Surrogate-model predictions

With estimated HSE, we obtain for Mo diffusing interstitially in silicon carbide (P63mc, No. 186) (4H, 2+ charge state) a migration barrier of 3.36 eV. Calculations on Sr migration by the vacancy mechanism in ZnS (F-43m) (zinc-blende, on Zn's site, paired with a vacancy of Zn, charge -2) with ML-estimated r²SCAN yield a migration barrier of 1.75 eV. Calculations on Fe diffusing interstitially in silicon dioxide (P3221, No. 154) (α-quartz, 3+ charge state) with ML-HSE yield a migration barrier of 0.24 eV. Calculations on Ge migration by the interstitial mechanism in GaAs (F-43m) (zinc-blende, charge +1) with surrogate HSE yield a migration barrier of 0.88 eV.